# ML estimates

With ML-DFT-HSE06, we obtain for HgCd24Zn7O32 in Cm, #8 an estimated E_g of 1.1 eV.
With an ML model of an optimally tuned hybrid with spin-orbit coupling, we obtain for CsBa3O(N3)2F3 in C2/m, #12 an estimated E_g of 6.1 eV.
Calculations on SrMo2O7(O3) in P21/m, #11 with ML-DFT-HSE06 yield an estimated E_g of 3.6 eV.
Calculations on Cd2PdPuO6 in C2/m, #12 with ML-DD-r2SCANH yield an estimated E_g of 2.0 eV.